Neural-network predictions for materials that may not exist (not simulated directly).

With ML-r2SCAN+rVV10, we obtain for MgGaF5 (C2221, #20) (remark: without LO-TO splitting) a top zone-centre optical mode of 642 1/cm. With ML-r2SCAN meta-GGA, we obtain for Ni3AlSi3 (Cmce, #64) an incompressibility of 178 GPa. Calculations on C14H17N3O4 (P-1, #2) with ML-r2SCAN meta-GGA yield a static dielectric constant ε0 of 4.17. Calculations on a MgCr2O6(102) slab (Amm2, #38) with ML-r2SCAN meta-GGA yield an E_surf of 0.42 J m-2. With ML-r2SCAN+rVV10, we obtain for monolayer GaTe on In(001) an ideal work of separation (unrelaxed) of 0.31 J m-2. Calculations on a Bi2PdO4(001) slab (P4/ncc, #130) with ML-r2SCAN+U yield a valence band maximum below the vacuum level of 4.32 eV. Calculations on KAlOS (P-1, #2) with ML-r2SCANh yield a high-frequency dielectric constant ε∞ of 2.86. Calculations on a neutral vacancy on the zinc sublattice in Cs4ZnSb2 (R-3m, #166) (Zn-rich conditions) with ML-r2SCAN meta-GGA yield a ΔEf of 1.39 eV. With ML-r2SCAN meta-GGA, we obtain for Ga3Au on top of a-HfO2 (remark: a learned potential made the glass) a work of separation W_sep without relaxation of 0.90 J m-2. Calculations on Bi2W3O10(TeO3)2 (C2/c, #15) with ML-r2SCAN meta-GGA (remark: without LO-TO splitting) yield a top zone-centre optical mode of 955 1/cm. Calculations on a neutral vacancy on the gallium sublattice in La3Ga4Al2 (C2/m, #12) (Ga-rich conditions) with ML-r2SCAN meta-GGA yield a ΔEf of 2.09 eV. With ML-HSE06 on a learned potential's paths, we obtain for vacancy-mediated manganese self-diffusion in CaMn2P2 (I4/mmm, #139) (ion charge: 2, path: the easiest) a migration energy barrier of 1.08 eV.